Learned estimates of DFT results for known or invented materials:

According to ML-r2SCAN+U+rVV10, Rb4V2MoBr9Cl6 in No. 33 (at a temperature of 300 K) has a k_L (no isotope scattering) of 0.34 W/mK.
At the ML-DFT-r2SCAN level, NaYSiO4 in No. 62 shows a lattice contribution to the thermal conductivity at 300 K (directional average, single isotope per element, r2SCAN + BTE) of 5.4 W/mK.
At the ML-DFT-r2SCAN level, Pt3SeS2 in P42/mmc shows a lattice contribution to the thermal conductivity at 300 K (directional average, single isotope per element, r2SCAN + BTE) of 47 W/mK.
According to ML-r2SCAN+rVV10, Cu2BeSnTe3Se in No. 8 (at a temperature of 300 K) has a k_L (no isotope scattering) of 8.7 W/mK.
According to ML-DFT-r2SCAN, Na3Pu2TiS7 in No. 2 (temperature: 300) has a lattice contribution to the thermal conductivity at 300 K (directional average, single isotope per element, r2SCAN + BTE) of 1.37 W/mK.
According to ML-r2SCAN+rVV10, Y3AlSe6 in No. 36 has a lattice contribution to the thermal conductivity at 300 K (directional average, single isotope per element, r2SCAN + BTE) of 2.39 W/mK.
According to ML-DFT-r2SCAN, Ba4Ga2O7 in No. 14 (at a temperature of 300 K) has a k_L (no isotope scattering) of 0.86 W/mK.
According to ML-DFT-r2SCAN, ZrTa3O6 in No. 148 (at a temperature of 300 K) has a k_L (no isotope scattering) of 11.9 W/mK.
According to ML-r2SCAN+rVV10, Ge2SeS in No. 160 (temperature: 300) has a lattice contribution to the thermal conductivity at 300 K (directional average, single isotope per element, r2SCAN + BTE) of 4.9 W/mK.
At the ML-DFT-r2SCAN level, FrSc5Te6S2 in No. 8 (at a temperature of 300 K) shows a k_L (no isotope scattering) of 1.20 W/mK.
At the ML-r2SCAN+rVV10 level, AlBe2AsTe2 in No. 119 shows a lattice contribution to the thermal conductivity at 300 K (directional average, single isotope per element, r2SCAN + BTE) of 54 W/mK.
At the ML-DFT-r2SCAN level, Ba3ZnTe4O16 in No. 139 (at a temperature of 300 K) shows a k_L (no isotope scattering) of 2.60 W/mK.
According to ML-DFT-r2SCAN, RbScO2 in No. 194 has a lattice contribution to the thermal conductivity at 300 K (directional average, single isotope per element, r2SCAN + BTE) of 9.1 W/mK.
At the ML-DFT-r2SCAN level, Tm4Te3Rh4Se in No. 2 (at a temperature of 300 K) shows a k_L (no isotope scattering) of 1.73 W/mK.
According to ML-DFT-r2SCAN, Sr2TbSbO6 in No. 14 (at a temperature of 300 K) has a k_L (no isotope scattering) of 3.4 W/mK.
According to ML-r2SCAN+rVV10, CsTbMnSe3 in No. 63 (at a temperature of 300 K) has a k_L (no isotope scattering) of 1.56 W/mK.